Sr2ZrTi(BO3)4 (space group R-3), (10-14) surface by ML-r²SCAN → VBM depth below vacuum 6.38 eV